Estimated by a model fitted to DFT

According to ML-predicted HSE06, the W_In-Cu_i complex in In0.5Ga0.5As, with In and Ga in alternate (001) planes (the real alloy is mostly random) has a pair binding energy at total charge +2 of -0.04 eV.
At the surrogate HSE06 level, the O_N-Mn_i complex in 2H-AlN shows a binding energy of the -1 complex of 1.11 eV.